At the ML-r2SCAN meta-GGA level, largely disordered CuTi on amorphous HfO2 (remark: a learned potential made the glass; this method failed a lab check) shows an effective workfunction Φ_eff of 3.71 eV.
At the ML-r2SCAN meta-GGA level, a film of Pt3Rh on a-Al2O3 (remark: a learned potential made the glass; this method failed a lab check) shows an effective workfunction Φ_eff of 5.27 eV.
At the ML-r2SCAN meta-GGA level, crystalline Sc3Zr on amorphous ZrO2 (remark: a learned potential made the glass; this method failed a lab check) shows an effective workfunction Φ_eff of 3.48 eV.
At the ML-r2SCAN meta-GGA level, a film of crystalline Zr3YC4 on a-Al2O3 (remark: a learned potential made the glass; this method failed a lab check) shows an effective workfunction Φ_eff of 3.56 eV.
According to ML-r2SCAN meta-GGA, a film of Rh3Mn on a-Al2O3 (remark: a learned potential made the glass; this method failed a lab check) has an effective workfunction Φ_eff of 4.72 eV.
According to ML-r2SCAN meta-GGA, a film of Re3Cr on a-ZrO2 (remark: a learned potential made the glass; this method failed a lab check) has an effective workfunction Φ_eff of 4.20 eV.
According to ML-r2SCAN meta-GGA, a film of BeHf on a-HfO2, with 2 O/nm² at the interface (remark: a learned potential made the glass; this method failed a lab check) has an effective workfunction Φ_eff of 3.53 eV.
At the ML-r2SCAN meta-GGA level, crystalline Au3Cu on amorphous Al2O3 (remark: a learned potential made the glass; this method failed a lab check) shows an effective workfunction Φ_eff of 5.05 eV.